{"compound": "a-Sb-C-H (34 at.% C and 32 at.% H, balance Sb, ρ = 1.929 g/cm³)", "method": "ML-DFT (r2SCAN)", "remark": "a learned potential made the glass", "ε_s": 15}
{"compound": "amorphous indium tin gallium zinc oxide (In₀.₃₅Sn₀.₃₃Ga₀.₁₈Zn₀.₁₄O₁.₅₉₅)", "method": "ML-DFT (r2SCAN)", "remark": "a learned potential made the glass", "ε_s": 15}
{"compound": "amorphous Cr56Ta28Y16 oxide", "method": "ML-DFT (r2SCAN)", "remark": "a learned potential made the glass", "ε_s": 15}
{"compound": "amorphous silicon boron magnesium phosphorus oxide (Si₀.₇₁B₀.₁₂Mg₀.₁P₀.₀₇O₁.₈₇₅)", "method": "ML-DFT (r2SCAN)", "remark": "a learned potential made the glass", "ε_s": 4.2}
{"compound": "a-ZrAlON (26.6 at.% Zr, 10.3 at.% Al, 51.7 at.% O and 11.3 at.% N)", "method": "ML-DFT (r2SCAN)", "remark": "a learned potential made the glass", "ε_s": 22}
{"compound": "a-SiLaAlON (28 at.% Si, 5.4 at.% La, 5 at.% Al, 41.9 at.% O and 19.7 at.% N)", "method": "ML-DFT (r2SCAN)", "remark": "a learned potential made the glass", "ε_s": 9}
{"compound": "amorphous tin magnesium indium tungsten oxide (Sn₀.₅₇Mg₀.₂₉In₀.₀₉W₀.₀₅O₁.₇₁₅)", "method": "ML-DFT (r2SCAN)", "remark": "a learned potential made the glass", "ε_s": 14}
{"compound": "amorphous hafnium strontium magnesium oxide (Hf₀.₆₅Sr₀.₂₁Mg₀.₁₄O₁.₆₅)", "method": "ML-DFT (r2SCAN)", "remark": "a learned potential made the glass", "ε_s": 16}
{"compound": "a-Se-Hf-Sb (33 at.% Hf and 33 at.% Sb, balance Se)", "method": "ML-DFT (r2SCAN)", "remark": "a learned potential made the glass", "ε_s": 20}
{"compound": "amorphous zirconium tantalum hafnium niobium oxide (Zr₀.₅₃Ta₀.₃₄Hf₀.₁Nb₀.₀₃O₂.₁₈₅)", "method": "ML-DFT (r2SCAN)", "remark": "a learned potential made the glass", "ε_s": 22}
{"compound": "a-SiYAlON (21.2 at.% Si, 18.7 at.% Y, 1.7 at.% Al, 29.2 at.% O and 29.2 at.% N)", "method": "ML-DFT (r2SCAN)", "remark": "a learned potential made the glass", "ε_s": 14}
{"compound": "amorphous Co58Y33Al9 oxide", "method": "ML-DFT (r2SCAN)", "remark": "a learned potential made the glass", "ε_s": 16}